At the ML-r²SCAN level, crystalline HfTaC2 on an amorphous hafnium oxide substrate, with 2 interfacial O atoms per nm² (remark: a learned potential made the glass; this method failed a lab check) shows a Φ_m,eff of 4.90 eV.
According to ML-r²SCAN, crystalline Nb3YC4 on amorphous Al2O3 with 2 O/nm² between them (remark: a learned potential made the glass; this method failed a lab check) has a Φ_m,eff of 3.65 eV.
According to ML-r²SCAN, Pt3Mg on an amorphous zirconia substrate (remark: a learned potential made the glass; this method failed a lab check) has a Φ_m,eff of 4.58 eV.
At the ML-r²SCAN level, crystalline NiW on an amorphous alumina substrate (remark: a learned potential made the glass; this method failed a lab check) shows a Φ_m,eff of 4.38 eV.
According to ML-r²SCAN, CuW on an amorphous zirconia substrate (remark: a learned potential made the glass; this method failed a lab check) has a Φ_m,eff of 4.02 eV.
At the ML-r²SCAN level, IrNb on amorphous HfO2 with 4.5 O/nm² between them (remark: a learned potential made the glass; this method failed a lab check) shows a Φ_m,eff of 4.43 eV.
At the ML-r²SCAN level, W3Y on amorphous HfO2 (remark: a learned potential made the glass; this method failed a lab check) shows a Φ_m,eff of 3.38 eV.
According to ML-r²SCAN, V3Lu on an amorphous alumina substrate (remark: a learned potential made the glass; this method failed a lab check) has a Φ_m,eff of 3.42 eV.
At the ML-r²SCAN level, crystalline Zr3ScC4 on an amorphous hafnium oxide substrate, with 2 interfacial O atoms per nm² (remark: a learned potential made the glass; this method failed a lab check) shows a Φ_m,eff of 3.43 eV.
According to ML-r²SCAN, crystalline PtMo on an amorphous hafnium oxide substrate, with 4.5 interfacial O atoms per nm² (remark: a learned potential made the glass; this method failed a lab check) has a Φ_m,eff of 5.01 eV.
According to ML-r²SCAN, Ta3Mo on an amorphous hafnium oxide substrate (remark: a learned potential made the glass; this method failed a lab check) has a Φ_m,eff of 3.76 eV.
According to ML-r²SCAN, Y3Au on an amorphous alumina substrate (remark: a learned potential made the glass; this method failed a lab check) has a Φ_m,eff of 3.40 eV.
According to ML-r²SCAN, Ca3Pt on an amorphous zirconia substrate, with 2 interfacial O atoms per nm² (remark: a learned potential made the glass; this method failed a lab check) has a Φ_m,eff of 3.51 eV.
According to ML-r²SCAN, AlHf on an amorphous alumina substrate (remark: a learned potential made the glass; this method failed a lab check) has a Φ_m,eff of 3.73 eV.
At the ML-r²SCAN level, MgPt on an amorphous alumina substrate (remark: a learned potential made the glass; this method failed a lab check) shows a Φ_m,eff of 3.81 eV.
At the ML-r²SCAN level, crystalline AlZrN2 on an amorphous zirconia substrate, with 4.5 interfacial O atoms per nm² (remark: a learned potential made the glass; this method failed a lab check) shows a Φ_m,eff of 3.71 eV.
At the ML-r²SCAN level, Al3Cu on an amorphous alumina substrate, with 7 interfacial O atoms per nm² (remark: a learned potential made the glass; this method failed a lab check) shows a Φ_m,eff of 3.55 eV.
At the ML-r²SCAN level, GaRe on an amorphous zirconia substrate (remark: a learned potential made the glass; this method failed a lab check) shows a Φ_m,eff of 4.01 eV.
At the ML-r²SCAN level, AuNb on amorphous HfO2 with 2 O/nm² between them (remark: a learned potential made the glass; this method failed a lab check) shows a Φ_m,eff of 4.32 eV.
At the ML-r²SCAN level, crystalline V3AlN4 on amorphous Al2O3 (remark: a learned potential made the glass; this method failed a lab check) shows a Φ_m,eff of 3.61 eV.
At the ML-r²SCAN level, Re3W on amorphous ZrO2 (remark: a learned potential made the glass; this method failed a lab check) shows a Φ_m,eff of 4.20 eV.
According to ML-r²SCAN, Ru3Zn on an amorphous alumina substrate (remark: a learned potential made the glass; this method failed a lab check) has a Φ_m,eff of 4.24 eV.
At the ML-r²SCAN level, Tl3Al on an amorphous silica substrate (remark: a learned potential made the glass; this method failed a lab check) shows a Φ_m,eff of 3.72 eV.
According to ML-r²SCAN, Zr3Tc on an amorphous zirconia substrate, with 7 interfacial O atoms per nm² (remark: a learned potential made the glass; this method failed a lab check) has a Φ_m,eff of 3.58 eV.
According to ML-r²SCAN, crystalline Mo3Ta on an amorphous hafnium oxide substrate (remark: a learned potential made the glass; this method failed a lab check) has a Φ_m,eff of 3.91 eV.
According to ML-r²SCAN, Mo3W on an amorphous alumina substrate (remark: a learned potential made the glass; this method failed a lab check) has a Φ_m,eff of 3.97 eV.
At the ML-r²SCAN level, Pd3Mo on an amorphous hafnium oxide substrate (remark: a learned potential made the glass; this method failed a lab check) shows a Φ_m,eff of 4.52 eV.
According to ML-r²SCAN, crystalline Ti3NbN4 on amorphous Al2O3 with 4.5 O/nm² between them (remark: a learned potential made the glass; this method failed a lab check) has a Φ_m,eff of 5.31 eV.
According to ML-r²SCAN, HfLa on an amorphous zirconia substrate (remark: a learned potential made the glass; this method failed a lab check) has a Φ_m,eff of 3.58 eV.
At the ML-r²SCAN level, crystalline BaW on an amorphous hafnium oxide substrate (remark: a learned potential made the glass; this method failed a lab check) shows a Φ_m,eff of 3.29 eV.
According to ML-r²SCAN, crystalline NbScC2 on an amorphous alumina substrate (remark: a learned potential made the glass; this method failed a lab check) has a Φ_m,eff of 4.19 eV.
At the ML-r²SCAN level, FeIr on amorphous SiO2 (remark: a learned potential made the glass; this method failed a lab check) shows a Φ_m,eff of 4.64 eV.